Surrogate-model predictions

formula	functional	remark	work of separation [J m⁻²]
TiRu (110)/zirconium (0001) interface	ML-estimated r²SCAN+rVV10	-	4.3
P42/mnm MgTa2O6(101) on Fm-3m Na2Te(110)	ML-estimated r²SCAN+rVV10	-	0.5
film of titanium (0001) on corundum-type alumina (01−12)	ML-estimated r²SCAN+rVV10	this method failed a lab check: a work of adhesion's change between two substrates	2.6
copper (110)/NbAu2 (10-11) interface	ML-estimated r²SCAN+rVV10	-	3.1
titanium diantimonide (101)/silicon (100) interface	ML-estimated r²SCAN+rVV10	this method failed a lab check: work of separation	1.5
SrMg2N2 (10-11)/lithium zinc nitride (100) interface	ML-estimated r²SCAN+rVV10	-	2
film of zirconium (0001) on anatase-type titanium dioxide (001)	ML-estimated r²SCAN+rVV10	this method failed a lab check: a work of adhesion's change between two substrates	2.8
Cmcm V2B3(010) on Pm-3m BaZrO3(100)	ML-estimated r²SCAN+rVV10	this method failed a lab check: work of separation	3.9
tantalum nitride (10-11) [P-62m]/molybdenum monocarbide (10-10) interface	ML-estimated r²SCAN+rVV10	-	3.9
P4/mmm TiAlN2(110) [rock salt (100)] on Fd-3m LaMg2(110)	ML-estimated r²SCAN+rVV10	-	1.4
CuAl (001)/Cu2ZnGeTe4 (001) interface	ML-estimated r²SCAN+rVV10	this method failed a lab check: work of separation	1.6
palladium monosilicide (011)/rhenium (0001) interface	ML-estimated r²SCAN+rVV10	-	3.5